crystal  symmetry  theory  B0 [GPa]
Y2PtSi2  Cm  ML-r2SCAN meta-GGA  111
ScHf3Zr2AgTe2  P-6m2  ML-r²SCAN+rVV10  111
DyMg2Si3  Cmmm  ML-r2SCAN meta-GGA  74
Na6Mg3Sn3Ge2Se18  C2/c  ML-r²SCAN+rVV10  30.5